Q: What does ML-GGA-PBEsol give for Sc2HfN (P63/mmc)?
A: The modulus of elasticity in shear is 61 GPa.

Q: What does ML-r²SCAN give for Ag5Bi4Sn2Te11Se2 (P-1)?
A: The modulus of elasticity in shear is 14.6 GPa.

Task: estimate the ML-r²SCAN result for Ag2BeO4Si (Cm).
Answer: modulus of elasticity in shear 39.5 GPa

Q: What does ML-r²SCAN give for Ge4Ni13Sr3VY2 (Cmmm)?
A: The modulus of elasticity in shear is 47.8 GPa.